Surrogate-model predictions

At the ML-estimated HSE06 level, the Al-on-C substitution next to the N_Si substitutional defect in 4H-SiC shows a binding energy for all-neutral constituents of 3.46 eV. At the estimated HSE06 level, the nearest-neighbour pair of substitutional K on the Zr site and Sr occupying one Hf site in Hf0.5Zr0.5O2 in hafnia's polar orthorhombic form, with Hf and Zr in alternate (001) planes shows a binding energy associated with K_Zr(+1) + Sr_Hf(0) → K_Zr–Sr_Hf(+1) of 1.1 eV. At the ML-HSE06 level, Cl on O's site next to interstitial Be in α-Al2O3 shows a fixed-charge binding energy (q = -1) of 0.73 eV. According to ML-estimated HSE06, substitutional Y on the Ga sublattice beside a S_N substitution in alpha-GaN has a binding energy for S_N(+1) + Y_Ga(0) → S_N–Y_Ga(+1) of -0.15 eV. At the ML-predicted HSE06 level, a complex of a C_i interstitial and interstitial H in rutile (TiO2) shows a fixed-charge binding energy (q = 0) of 0.54 eV. At the estimated HSE06 level, a Sb_Si substitution paired with Ti in place of one Si atom in diamond cubic Si shows a binding energy (positive if they attract) (Sb_Si(+1) + Ti_Si(0) → Sb_Si–Ti_Si(+1)) of 0.18 eV. At the estimated HSE06 level, a single Ca atom replacing In and Be substituting for In on neighbouring sites in zinc-blende InP shows an energy lowering upon pairing, Be_In(-1) + Ca_In(-1) → Be_In–Ca_In(-2) of -0.17 eV. According to estimated HSE06, interstitial Mn next to interstitial vanadium (V, which isn't a vacancy) in HfO2 [Pca21] has an E_b for Mn(i) (q = 0) + vanadium(i) (q = +1) → (Mn(i)–vanadium(i)) (q = +1) (energy released on pairing) of 0.6 eV. At the ML-HSE06 level, the V_Si-F_i complex in alpha-quartz SiO2 [P3221] shows a neutral complex dissociation energy of 2.23 eV. According to surrogate HSE06, an extra, interstitial N atom beside a N_Ge substitution in Ge-I has a charge-neutral pair binding energy of 2.08 eV. At the estimated HSE06 level, As substituting for O in the first coordination shell of Ta on the Sc sublattice in bixbyite Sc2O3 shows a binding energy of the complex formed via As_O(-1) + Ta_Sc(0) → As_O–Ta_Sc(-1) of 0.94 eV. According to surrogate HSE06, Li on Ce's site next to Li on Ce's site in fluorite CeO2 has a binding energy when E_F lies at mid-gap of 0.02 eV.